None of the values below was calculated or measured; each is a machine-learned estimate of what the named method would yield. Some random noise has been added.

For the complex binding energy (sum of the two neutral formation energies minus that of the neutral pair) of La on the In sublattice and the H-on-O substitution on neighbouring sites in InGaZnO4 (P2/m), ML-estimated HSE06 yields -0.2 eV.
The ML-estimated r2SCAN prediction for the interfacial work of separation of Pd(111) on rock salt-type NbN(001) with H impurities at 6.2e14 cm⁻² between them (remark: not checked against measurements) is 1.6 J/m2.
The ML-estimated HSE06 value of the neutral-state binding energy for the Nb-on-Hf substitution directly beside a single Cd atom replacing Si in HfSiO4 (I41/amd) is 5.94 eV.
Method: ML-estimated HSE06; property: pair dissociation energy (energy needed to split the neutral pair into isolated neutral defects); structure: a single Al atom replacing Si as a nearest neighbour of an extra Ta atom between lattice sites in silicon; value: 1.5 eV.
[ML-estimated HSE06] The total neutral-cluster binding energy for a vacancy whose nearest neighbours include two N and two S in silicon is 11.0 eV.
Property: film-substrate work of separation (including relaxation, with the impurity remaining on the surface where it is more stable); system: Pb(111) on β-YF3-type YF3(111) with Cl at an areal density of 1.7 nm^-2 between them (remark: this method failed a lab check: a work of adhesion's change between two substrates); ML-estimated r2SCAN+rVV10 value: about 0.5 J/m².
Based on ML-estimated r2SCAN, the relaxed interfacial work of separation for the Au(111)/MoN-ended MoN(11-20) (δ-MoN structure) stack with Ti at a dose of 1.1e15 cm^-2 between the layers (remark: not checked against measurements) is estimated at 3.8 J/m².
ML-estimated r2SCAN | Be on the Si sublattice at an interface site in the YNi (relaxed from COD 2106095)/Si(001) stack (remark: an idealized interface) | segregation energy (final minus initial energy as the dopant leaves the semiconductor interior for the best interface site) | -1.5 eV
For substitutional Al on the Si site at the interface that Si(111) forms with Cu (remark: an idealized interface), we find the ML-estimated r2SCAN interface segregation energy (referenced to the dopant inside the semiconductor, negative if the best interface site attracts it) to be -1.7 eV.
For a system consisting of the first-neighbour pair formed by a single Fe atom replacing Ga and the Ga monovacancy in GaSb, the ML-estimated HSE06 neutral complex binding energy is about 0.4 eV.
Within the ML-estimated HSE06 approximation, the binding energy (neutral pair relative to its separate neutral parts, positive if bound) for interstitial Pd and H occupying one O site on neighbouring sites in θ-Al2O3 takes the value 5.0 eV.
The interface segregation energy (lowest-energy interface site minus semiconductor bulk site) that ML-estimated r2SCAN assigns to an interface between Os and Si(111) containing an extra Ti atom between lattice sites (remark: an idealized interface) is about -2.5 eV.
Applied to the Au interstitial at the Ba/Si(001) interface (remark: an idealized interface), ML-estimated r2SCAN gives the dopant segregation energy (best interface site relative to the semiconductor interior, negative if the interface is preferred) as -4.45 eV.
With exchange and correlation described by ML-estimated r2SCAN+rVV10, the relaxed interfacial work of separation for Au(111) deposited over 0.92 ML of O on rock salt-type TiN(001) (remark: this method has passed no lab check, and failed one on pairs that react) is 0.47 J/m2.
Property: relaxed film-substrate work of separation; system: the Ag(001)/wurtzite-type ZnO(10-10) interface after the addition of 3.0e14 atoms/cm² of Cl (remark: not checked against measurements); ML-estimated r2SCAN value: 0.4 J/m².
In ML-estimated HSE06, the pair binding energy (neutral charge states, negative if unbound) associated with an interstitial Hf atom and Br at a site normally held by O side by side in rutile TiO2 is -0.6 eV.
In the case of an interstitial F atom added to a monovacancy with four As substituted in its first shell in germanium (remark: all defects neutral), the interstitial-to-cluster binding energy from ML-estimated HSE06 is about 0.92 eV.
